Machine-learning estimates, not calculations

| compound | symmetry | case | method | migration barrier [eV] |
|---|---|---|---|---|
| silicon carbide | P63mc, no. 186 | Vac_C-mediated As_C diffusion, 4H, -2 charge state | ML-predicted r²SCAN | 3.29 |
| germanium | Fd-3m, no. 227 | Vac_Ge-mediated Au_Ge diffusion, diamond-cubic, -1 charge state | surrogate r²SCAN | 1.03 |
| gallium phosphide | F-43m, no. 216 | W_i migration, zinc-blende, +6 charge state | estimated r²SCAN | 2.31 |
| gallium antimonide | F-43m, no. 216 | Vac_Ga-mediated Cd_Ga diffusion, zinc-blende, neutral | ML-r²SCAN | 1.72 |